| formula | symmetry | theory | low-frequency dielectric constant |
|---|---|---|---|
| Sr<sub>6</sub>Ag<sub>2</sub>Te<sub>2</sub>S<sub>5</sub> | P2<sub>1</sub>/m | ML-r2SCAN and r2SCAN+rVV10 | 12.1 |
| Pd<sub>2</sub>GeO<sub>6</sub> | Pnnm | ML-r2SCAN | 17.2 |
| MgBe4H8C14Se2S5 | P-1 | ML-r2SCANh | 5.08 |
| Tl<sub>3</sub>PmS<sub>3</sub> | Amm2 | ML-r2SCAN and r2SCAN+rVV10 | 23.4 |
| ordered Ca<sub>0.75</sub>Sr<sub>0.25</sub>F<sub>2</sub> | I4/mmm | ML-r2SCAN | 7.1 |
| BaSn<sub>2</sub>O<sub>4</sub> | Imma | ML-r2SCAN | 16.4 |
| Li<sub>2</sub>Lu<sub>4</sub>Be<sub>3</sub>O<sub>11</sub> | P2<sub>1</sub>/c | ML-r2SCAN | 13.5 |
| hexagonal Gd₆UCl₃O₁₂ | P6₃/m, #176 | ML-r2SCAN | 19.7 |
| LiBC7 | Pnma | ML-r2SCAN | 10.1 |
| AgIn<sub>2</sub>AsS<sub>2</sub> | Cc | ML-r2SCANh | 11.4 |
| Cs<sub>2</sub>Ga<sub>2</sub>Sb<sub>2</sub>O<sub>7</sub> | P-3m1 | ML-r2SCAN | 7.2 |
| NaTaO<sub>3</sub> | R-3 | ML-r2SCANh | 11.4 |
| Sr<sub>3</sub>Zn<sub>3</sub>CuNi<sub>2</sub>O<sub>9</sub> | Pm | ML-r2SCAN, with HSE06's ε∞ | 12.8 |
| Rb7Li4H7ICl17 | Amm2 | ML-r2SCANh | 7.0 |
| CsRb<sub>2</sub>VTe<sub>4</sub> | Pnma | ML-r2SCAN and r2SCAN+rVV10 | 8.9 |
| Mg<sub>4</sub>B<sub>6</sub>O<sub>12</sub>Se | I-43m | ML-r2SCAN | 7.3 |